1. Sr4Ca2Zr3Tl6Ge3Ir12 (space group Pmm2): ML-r²SCAN heat of formation -0.54 eV per atom
2. cubic Cd30TiSe32 (space group #215): ML-r2SCAN+rVV10 electron effective mass m* 0.126 m0
3. melt-quenched amorphous Ta-Al-Si-O (cation ratio Ta:Al:Si = 38:36:26): ML-r²SCAN (remark: a learned potential made the glass) ΔE_form -2.99 eV per atom
4. monoclinic Li2Zr13C6O8 (space group #3): ML-r²SCAN heat of formation -2.07 eV per atom